Task: estimate the ML-r2SCAN meta-GGA result for K2UPuO6 (Fm-3m).
Answer: 44 component of the elastic stiffness tensor in Voigt notation 39.1 GPa